Note: every value here is a machine-learned estimate of the named method's result; none was calculated or measured. Some random noise has been added.

The ML-r2SCAN+rVV10 prediction for the relaxed work of separation (impurity left on the energetically preferred surface) of Sn (100) on OsB₂ (210) with an amount of magnesium equivalent to 1/4 ML where the two meet (remark: this method has passed no lab check, and failed one on pairs that react) is 1.54 J/m2.
Turning to an overlayer of Nb (110) on B-ended Ta₂B (001) with oxygen at a dose of 1.2e15 cm^-2 at the buried interface (remark: this method has passed no lab check, and failed one on pairs that react), the ML-r2SCAN+rVV10 interfacial work of separation (both surfaces relaxed, impurity retained by the one that binds it more strongly) amounts to 1.4 J/m2.
ML-HSE06 hybrid DFT puts the binding energy (positive if they attract) (between neutral defects) for the Zr_{i}-W_{Cu} associate in cuprite Cu2O at 1.3 eV.
In ML-HSE06 hybrid DFT, the complex binding energy (neutral defects, isolated defects minus complex) associated with Al_{Ge}-F_{i} in zincblende SiGe (F-43m, alloy with ordered site occupancy) is 1.5 eV.
Next is Bi on O's site next to Si on O's site in theta-Al2O3 (C2/m), where ML-HSE06 hybrid DFT puts the pair binding energy (isolated defects minus complex) for neutral pair from neutral constituents at 0.9 eV.
The complex binding energy for neutral pair from neutral constituents (positive if bound) that ML-HSE06 hybrid DFT assigns to Ba on Cu's site next to La on Cu's site in Cu2O (Pn-3m) is 0.56 eV.
System: an In dopant on a Si site complexed with vanadium in an interstitial position in 3C-silicon carbide (No. 216); functional: ML-HSE06 hybrid DFT; binding energy (positive if they attract) (between neutral defects): about 2.5 eV.
